## a-Zn₀.₄₇Ta₀.₃₄Al₀.₁₉O₁.₆₀₅
ML-r2SCAN results
remark: a learned potential made the glass
static dielectric constant: 14.6

## NiTe in bilayer form
ML-r²SCAN+rVV10 results
remark: this method failed a lab check
work of separation: 0.607 J/m²

## La₂LuIrO₇(101) slab in P2₁/m, monoclinic
an ML model of the study of adsorption in HSE06+D4 (starting from r²SCAN's structures) results
adsorption energy of O by HSE06+D4: 2.11 eV

## Ta₂RhS₆ in C2/m, monoclinic
ML-HSE06 results
predicted band gap: 0.00 eV

## MgAl₂SiN₄ in I-42m, tetragonal, C_N defect
ML-HSE06 results
remark: further charges may be stable
transition level above valence band (0/-1): 2.36 eV

## I-42d AgInS2(110) on R-3m Bi2Se3(0001)
ML-r²SCAN+rVV10 results
remark: this method failed a lab check
work of separation: 0.27 J/m²

## amorphous Al₀.₆Zr₀.₄O₁.₄₆N₀.₁₆/4H-SiC stack
ML-r²SCAN with hybrid band edges results
remark: a learned potential made the glass; this method failed a lab check
electron barrier: 0.64 eV

## C₁₄H₁₆N₂O₄ in Pc, monoclinic
ML-r²SCAN+rVV10 results
hole mass: 7.7 m_e

## K₂Sr₄(O₂)₃ in Pbca, orthorhombic
ML-r²SCAN+rVV10 results
bulk modulus: 61 GPa

## monolayer WSe₂ on a TiSe₂ electrode
ML-r²SCAN+rVV10 with HSE06 band edges results
remark: this method failed a lab check
electron barrier: 1.80 eV

## Mg₂Sc₂Se₅ in P-1, triclinic, migration of the Se vacancy, ion charge: -2, path: the easiest
ML-HSE06 on a learned potential's paths results
migration barrier: 1.46 eV

## LiTiAg₃Te₂S₂ in P-43m, cubic
ML-HSE06 results
predicted band gap: 1.98 eV

## Pm-3m KMnF3(100) on F-43m InP(100)
ML-r²SCAN+rVV10 with HSE06 band edges results
valence offset (film less substrate): -0.97 eV

## Ti₄MoS₄ in I4/m, tetragonal
ML-r2SCAN results
predicted band gap: 0.00 eV

## Rb₄ZrTe₄(110) slab in P4₂/nmc, tetragonal
ML-r2SCAN results
ionization potential: 4.36 eV

## rhombohedral CaCN₂(01-12) contacted by cubic Ir(111)
ML-r²SCAN+rVV10 with HSE06 band edges results
remark: this method failed a lab check
electron barrier: 2.84 eV

## YNi₂InO₇ in P4₁22, tetragonal
ML-r²SCAN+U results
hole mass: 4.0 m_e

## amorphous Ge39Se30Te31
ML-r2SCAN results
remark: a learned potential made the glass
static dielectric constant: 18.5

## Zr2SnC in P63/mmc
ML-PBEsol + spin-orbit coupling results
resistivity at 300 K: 16.2 μΩ cm

## KRb2As in Pmmn, (001) surface
ML-r2SCAN results
ionization potential: 1.72 eV

## Tm₇Te in R3m, rhombohedral
ML-vdW-DF-cx results
energy of formation: -0.30 eV per atom

## NbIn₂₃Al₈P₃₂ in P-42m, tetragonal
ML-r²SCANh results
energy of formation: -0.44 eV per atom

## a-Y₀.₄₄Sc₀.₃₃Si₀.₂₃OxNy (N/(N+O) = 0.11)
ML-r2SCAN results
remark: a learned potential made the glass
formation energy: -3.31 eV/atom

## Rh5Ga2Nb in Pbam
ML-r2SCAN results
plasma frequency: 2.69 eV